Estimated by a model fitted to DFT

With ML-estimated HSE06, we obtain for a complex of a V_Si vacancy and an extra, interstitial Co atom in silicon a binding energy of the pair in charge state +1 of 1.15 eV.